Rough figures, taken from calculations and perturbed at random.

Method: approximate r2SCAN meta-GGA; property: metastable (2−/3−) level relative to the valence band maximum; structure: hafnium-site tantalum complexed with hafnium-site magnesium in ZrHfO₄ (Pc, no. 7, an ordered alloy); value: about 4.1 eV.
For the CBO (RuIn₃ − TeO₂) of P42/mnm RuIn3(100) on P41212 TeO2(110), approximate r²SCAN+rVV10 with HSE06 band edges yields about -2.45 eV.
Here the electron injection barrier shift for a-Ti₀.₅₀Si₀.₅₀/Si (contact sample 23, dopant: B_Si, plane 5, site 1, NN: 4 Si) is given by approximate HSE06 (Ansatz, unrelaxed) as about 1.2 eV.
Next is the 2D heterostructure CaFI/MoTe₂, where approximate r²SCAN+rVV10 with HSE06 band edges puts the CBO (CaFI − MoTe₂) at 2.19 eV.
Approximate HSE06 hybrid DFT predicts the E(impurity at interface) − E(impurity in bulk Si) for In substituting for Si at the interface between GaP and the Si(001) substrate (1.69×10¹⁴ per cm²) to be -0.9 eV.
Approximate r²SCAN+rVV10 with HSE06 band edges VBO (AgScSe₂ − SnS) for AgScSe₂ (10-10) [P-3m1] on SnS (100) [Pnma]: -0.25 eV.
Approximate r2SCAN meta-GGA E(impurity at interface) − E(impurity in bulk Ge) for arsenic replacing germanium or silicon at the interface between the Ge layer and the Si₀.₂₅Ge₀.₇₅(001) substrate (1.59×10¹⁴ per cm²) (remark: the alloy is an ordered stand-in): -0.05 eV.
Method: approximate dielectric-dependent hybrid + spin-orbit coupling; property: CBO (LaScO₃ − Ba₀.₅Pb₀.₅HfO₃); structure: the Ba₀.₅Pb₀.₅HfO₃–LaScO₃ heterointerface, (001) orientation, at the in-plane lattice constant of Ba₀.₅Pb₀.₅HfO₃ (remark: this method failed a lab check: barrier for electrons); value: 1.21 eV.
[approximate r2SCAN meta-GGA] The partition energy in In₀.₅Al₀.₅As relative to InP for Ga substituting for Al or In at the In₀.₅Al₀.₅As/InP(001) interface (1.43×10¹⁴ per cm²) is about 0.1 eV.
With the approximate dielectric-dependent hybrid + spin-orbit coupling functional, the VBO (β-Al₀.₇₅In₀.₂₅GaO₃ − β-Al₁.₅In₀.₂₅Ga₀.₂₅O₃) for the β-Al₀.₇₅In₀.₂₅GaO₃–β-Al₁.₅In₀.₂₅Ga₀.₂₅O₃ heterointerface, (010) orientation, at the in-plane lattice constant of β-Ga₂O₃ (remark: this method failed a lab check: barrier for holes) works out to 0.3 eV.
For Asᵢ diffusion in α-quartz GeO₂ (q = -1), the 3D migration energy Em (upper bound) at the approximate r2SCAN meta-GGA level of theory is 1.59 eV.
The approximate HSE06 hybrid DFT prediction for the metastable (2+/+) level's depth below the conduction band minimum of C on N's site next to Zn on Al's site in wurtzite AlN (P63mc) is about 4.23 eV.
For the metastable (2−/3−) level's depth below the conduction band minimum for Ga on Al's site next to interstitial N in wurtzite AlN (P63mc), the approximate HSE06 hybrid DFT value is 1.4 eV.
The table lists the approximate r²SCAN+rVV10 with HSE06 band edges VBO (WSeTe − WS₂) for the 2D heterostructure WS₂/WSeTe (remark: this method failed a lab check: barrier for holes) as 0.90 eV.
In approximate HSE06 hybrid DFT, the ΔE (interstitial in Si bulk minus main interface site) associated with interstitial Cu at the Si₀.₇₅Ge₀.₂₅/Si(001) interface (1.69×10¹⁴ per cm²) (remark: the alloy is an ordered stand-in) is about 0.0 eV.
